compound, space group, theory, longitudinal speed of sound [km s⁻¹]
P₈H₁₂CdN₁₀O₂, "Cc, No. 9", ML-r2SCAN+rVV10, 4.5